Eu3Ga4Ge4Pb2 (Amm2, No. 38) was studied in ML-r²SCAN, where its plasma energy ħω_p (r2SCAN) equals 2.28 eV.
Within ML-r²SCAN, AlIrO3 (R3c, No. 161) is found to have an orientation-averaged linear expansion coefficient α(300 K) of 4.4 ppm/°C.
O vacancy diffusion in Nd2CuO4 (I4/mmm, No. 139) (ion charge: -2, path: the easiest) was studied in ML-HSE06 on a learned potential's paths, where its migration barrier equals 0.76 eV.
Within ML-r2SCAN+rVV10, Pnma BaCO3(001) on P63mc ZnS(10-10) [4H polytype] (remark: this method failed a lab check) is found to have a work of separation W_sep of 0.59 J m-2.
Within ML-r²SCAN, NbV6Mo5 (Immm, No. 71) is found to have a plasma frequency of 6.78 eV.
Within ML-r2SCAN+rVV10, AgBa2YTe4(101) surface (I-42m, No. 121) is found to have an IP of 4.84 eV.
Sc3AgSi (Cmcm) was studied in ML-r²SCAN, where its K_0 equals 83 GPa.
Within ML-RPBE, TcTi8(001) surface (Fmmm, No. 69) is found to have a RPBE adsorption energy of OH of -2.14 eV.
Mn3HfO8 (R-3m, No. 166) was studied in ML-r2SCAN+U, where its hole effective mass m_h* equals 4.1 m_0.
ZrZn on H-terminated diamond(001) was studied in ML-r²SCAN, where its interface energy per unit area equals 1.71 J m-2.
Within ML-r2SCAN+rVV10, a Va_Rb⁰ center in Rb2LaUTe4 (P2/m, No. 10) (in the rubidium-rich limit) is found to have an energy of formation of 1.96 eV.
Within ML-r²SCAN, Ni3SnGe4W (C2/m, No. 12) is found to have a K_0 of 141 GPa.
Ag2ScInTe4 (I-42m, No. 121) was studied in ML-GW (G₀W₀@r2SCAN), where its predicted VBM–CBM gap equals 1.85 eV.
Within ML-r²SCAN, La2Ag3AuSn4 (P-4m2, No. 115) is found to have a predicted VBM–CBM gap of 0.00 eV.
Within ML-r2SCAN+rVV10, CsLaHgS3 (I-4c2, No. 120) (remark: without LO-TO splitting) is found to have a highest-frequency Γ mode without LO–TO splitting of 294 cm-1.
Sc5Ag4In(001) surface (P4/mmm, No. 123) was studied in ML-r²SCAN, where its workfunction equals 3.85 eV.
Within ML-r²SCAN, MoAlRu (Cmcm, No. 63) is found to have a plasma energy ħω_p (r2SCAN) of 4.76 eV.
Within ML-r²SCAN, Sn3BN3 (Cmmm) is found to have a K_0 of 41.8 GPa.
Within ML-r2SCAN+rVV10, a film of Au(001) on rock salt-structured BaO(001) (remark: this method failed a lab check) is found to have a work of separation W_sep of 0.86 J m-2.
non-crystalline gallium-germanium-tellurium (10 at.% Ga, 35 at.% Ge and 55 at.% Te) was studied in an ML model of a learned potential, where its mass density equals 5.34 g/cm^3.
Within ML-r2SCAN+rVV10, amorphous Ti50Ge31Nb19 oxide (remark: a learned potential made the glass) is found to have a mass density of 4.03 g/cm^3.
Within ML-HSE, a Va_O center in Y2Si2O7 (P-1, No. 2) (remark: further charges may be stable) is found to have a (0/−1) CTL above the VBM of 6.27 eV.
the Si(001)–FeB4 interface was studied in ML-r2SCAN with HSE06 band edges (remark: this method failed a lab check), where its Φ_Bn equals 0.48 eV.
non-crystalline Al15.6Ga14Y10.4O60 was studied in ML-r²SCAN (remark: a learned potential made the glass), where its static dielectric constant equals 12.0.